Crystal	Symmetry	Case	Method	Remark	Result
interface of β-(In0.25Ga0.75)2O3 with β-(Al0.625Ga0.375)2O3 grown on β-In0.25Ga1.75O3(010)	-	-	an ML model of a dielectric-dependent hybrid with spin–orbit coupling	this method failed a lab check	valence-band offset (β-In0.5Ga1.5O3 minus β-Al1.25Ga0.75O3) 0.07 eV
Mn2O7Ti2	C2/m	-	ML-r2SCAN+U	-	average electron effective mass 1.84 mₑ
Al3Hg2Li3Mg2Se10	P21	-	ML-DFT-r2SCAN	-	electronic part of the relative permittivity at the r²SCAN level 5.24
LiBaAs	P-6m2	Fe on Li's site	ML-r2SCAN+rVV10 with HSE06 band edges	further charges may be stable	ε(+1/0) − Ev 0.89 eV
Fe2NiO6Si	C2/c	-	ML-r2SCAN+U	-	bulk modulus K 173 GPa
VRh3(110)/Cs2O(10-14)	-	-	ML-r2SCAN+rVV10	this method failed a lab check	interfacial work of separation 1.66 J/m2
Ca3PdPt	P21/c	-	ML-DFT-r2SCAN	-	bulk modulus K 46.7 GPa
HfN5Y4	C2	-	ML-DFT-r2SCAN	-	G 141 GPa
amorphous Si0.49K0.36Na0.09P0.06O1.355	-	-	ML-r2SCAN+rVV10	a learned potential made the glass	Young's modulus 35.7 GPa
MgZn3O4	Pmn21	(120) surface	ML-DFT-r2SCAN	-	valence band maximum below the vacuum level 5.92 eV
CuS2/Cd2SeTe(001) Schottky junction	-	-	ML-DFT-r2SCAN	-	interface energy per unit area 0.09 J/m2
MgSnSb2	I-42d	Cr on Sn's site	ML-DD-RSH-CAM	further charges may be stable	acceptor ionization energy (0/-1) 0.39 eV
Ag4In6S3Se6Te2	C2	Mg-on-In substitution, in the growth limit that most favours this defect	ML-r2SCAN+rVV10 with HSE06 band edges	further charges may be stable	defect formation enthalpy with the Fermi energy at midgap 0.85 eV
BL TiSiTe	-	-	ML-r2SCAN+rVV10	this method failed a lab check	work of adhesion 0.459 J/m2
amorphous Y0.54Si0.46O1.73	-	-	ML-r2SCAN with HSE06's shift	a learned potential made the glass; this method failed a lab check	predicted optical band gap (Tauc) 6.18 eV
CuS2Y	P63/mmc	-	ML-GW (G0W0 from r2SCAN)	-	predicted band gap 2.54 eV
Sc12SnZn6	Im-3	neutral Sn vacancy defect, Sn-rich	ML-DFT-r2SCAN	-	defect formation enthalpy ΔHf 3.95 eV
CoSb2Se4	C2/m	N-on-Se substitution	ML-r2SCAN+rVV10 with HSE06 band edges	further charges may be stable	acceptor ionization energy (0/-1) 0.04 eV
MnO4Zr	Cmmm	(010) slab	ML-r2SCAN+U	-	valence band maximum below the vacuum level 7.29 eV
largely disordered MgSr gate on ZrO2	-	-	ML-DFT-r2SCAN	a learned potential made the glass; this method failed a lab check	EWF 3.45 eV
AgF6GeLi	P312	-	ML-DFT-r2SCAN	-	mh* 8.4 mₑ
Magnéli phase tetratitanium heptoxide	-	-	ML-PBEsol+U	-	electronic dielectric constant 8.2
As12O20Ru	P21212	-	ML-DFT-r2SCAN	-	mh* 12.5 mₑ
Cr3SiSr	P21/m	-	ML-r2SCAN+rVV10	-	bulk modulus K 56 GPa